# A fitted model's guesses for possibly hypothetical materials (not first-principles results)

ML-r2SCAN with HSE06 band edges predicts that the P_Al defect in ordered Ga0.75Al0.25P in I-42m, #121 (remark: further charges may be stable) has a (+1/0) level relative to the valence band maximum of 1.41 eV. ML-HSE06 gives Y on Si's site in SiSe2 in I-42d (remark: further charges may be stable) a (+1/0) level relative to the valence band maximum of 0.47 eV.